# Predictions of a model fitted to DFT (not calculations)

RbPrS$_{4}$ (C2, monoclinic) by ML-r2SCAN+rVV10 (remark: 4f levels left out) -> estimated band-gap energy 1.7 eV
Ca$_{4}$As$_{2}$O (I4/mmm, tetragonal) by ML-r2SCAN+rVV10 -> estimated band-gap energy 1.6 eV